amorphous Mg15As8Se77
functional: an ML model of a learned potential
density: 4.01 g/cm³

(BaO)0.514(SiO2)0.369(B2O3)0.117 glass
functional: ML-r2SCAN+rVV10
remark: a learned potential made the glass
formation energy: -3.08 eV/atom

Ga2 Mn2 O8 V1 (space group I4/mmm)
functional: ML-r2SCAN+U and HSE06
electronic permittivity: 4.68

Ac3 Ba2 Li3 O9 Sr1 (space group I4/m)
functional: ML-DFT-r2SCAN
electronic permittivity: 3.94

P63/mmc Mg(10-10) on I4/mmm VNi3(112)
functional: ML-r2SCAN+rVV10
remark: this method failed a lab check
work of separation: 2.84 J/m²

S5 Sb2 Si1 (space group P2/c)
functional: ML-r2SCAN+rVV10
estimated band gap: 1.92 eV

Al1 Ca6 N5 (space group P63/mcm), nitrogen-site silicon
functional: ML-DFT-HSE06
remark: further charges may be stable
transition level above valence band (0/-1): 1.46 eV

Cl4 Cs2 Mg1 (space group I4/mmm)
functional: ML-DFT-r2SCAN
shear modulus: 9.6 GPa

VPd3/aluminum antimonide (001) interface
functional: ML-r2SCAN with HSE06 band edges
remark: this method failed a lab check
electron barrier: 1.03 eV

Cr2 Ga2 N1 (space group R-3m)
functional: ML-DFT-r2SCAN
estimated band gap: 0.00 eV

Sr8Mn2PtN8 (space group C2/m)
functional: ML-DFT-r2SCAN
formation energy: -0.86 eV per atom

ZrOs/AlGaSb2(110) interface
functional: ML-r2SCAN with HSE06 band edges
remark: this method failed a lab check
electron barrier: 0.33 eV

As3 Mg1 Ta5(10-11) surface (space group P63/mcm)
functional: ML-DFT-r2SCAN
work function: 3.94 eV

magnesium indium oxide (MgIn2O4) (space group Fd-3m)
functional: ML-DFT-r2SCAN
static dielectric constant: 9.0

K6 Mn1 Se4 (space group P63mc)
functional: ML-r2SCAN+rVV10 and HSE06
electronic permittivity: 3.52

crystalline Ta3WN4 on amorphous SiO2
functional: ML-DFT-r2SCAN
remark: a learned potential made the glass; this method failed a lab check
effective work function: 4.92 eV

Bi1 Er1 Ge1 O5 (space group I4/mcm)
functional: ML-HSE06, on the structure from r2SCAN
electronic permittivity: 4.40

La2 Se4 Sr1 (space group I-42d), temperature: 300
functional: ML-r2SCAN+rVV10
mean lattice thermal conductivity with one isotope of each element at 300 K by the Boltzmann equation in r2SCAN: 1.66 W/(m K)

Bi1 F7 Ru1 (space group Pnnm)
functional: ML-r2SCAN+rVV10
mean electron effective mass: 23.5 electron masses

amorphous S71Si19Al10 oxide
functional: ML-DFT-r2SCAN
remark: a learned potential made the glass
static dielectric constant: 4.93

Co1 Si2 V1 (space group P21)
functional: ML-r2SCAN, quasi-harmonic to first order
mean linear thermal expansion at 300 K by r2SCAN: 8.8 10⁻⁶/K

ZnPtTeO6 (space group P42nm), at 300 K
functional: ML-DFT-r2SCAN
isotopically pure lattice thermal conductivity: 17.4 W/(m K)

Ni3Pt/a-ZrO2, with 4.5 interfacial O atoms per nm²
functional: ML-DFT-r2SCAN
remark: a learned potential made the glass
unrelaxed work of separation: 2.55 J/m²

Nb4 Ta5 W1(201) surface (space group P4/mmm)
functional: ML-DFT-r2SCAN
work function: 4.09 eV

Bi1 O6 Sc2 Sr1 (space group R3)
functional: ML-DFT-r2SCAN
mean electron effective mass: 3.8 electron masses

Sc3ZrP3 (space group P213)
functional: ML-DFT-PBEsol
resistivity at 300 K: 85 μΩ cm

amorphous SiO2/HfO2 with an oxide layer of 50% Mg and 50% Zr
functional: ML-DFT-r2SCAN
remark: a learned potential made the glass; this method failed a lab check; the HfO2 is largely crystalline
threshold shift: -0.186 V

Cl6 Fr1 Ta1 (space group C2/c)
functional: ML-DD-r2SCANH with spin-orbit coupling
estimated band gap: 5.46 eV

Rh4Mg3Te (space group Pm)
functional: ML-DFT-r2SCAN
formation energy: -0.48 eV per atom

Be1 Cd1 S2 (space group Pmc21), sulfur hopping between interstitial positions, path: the easiest
functional: ML-HSE06 on a learned potential's paths
migration barrier: 0.57 eV

monolayer SnS2 on PtTe2
functional: ML-r2SCAN+rVV10
unrelaxed work of separation: 0.26 J/m²

As37Se63 glass (at.%)
functional: ML-r2SCAN+rVV10
remark: a learned potential made the glass
formation energy: -0.02 eV/atom